According to ML-r2SCAN+rVV10, the Pb (001)–Hf-terminated SrHfO3 (101) interface (remark: this method failed a lab check) has an interfacial work of separation of 0.58 J/m^2.
At the ML-r2SCAN+rVV10 level, the Ni (001)–Sr2TiO4 (001) interface (remark: this method failed a lab check) shows an interfacial work of separation of 1.32 J/m^2.
According to ML-r2SCAN+rVV10, the Ir (001)–Mo2C (110) interface (remark: this method failed a lab check) has an interfacial work of separation of 5.22 J/m^2.
According to ML-r2SCAN+rVV10, the Ni (111)–Ru-terminated RuSi (111) interface (remark: this method failed a lab check) has an interfacial work of separation of 3.85 J/m^2.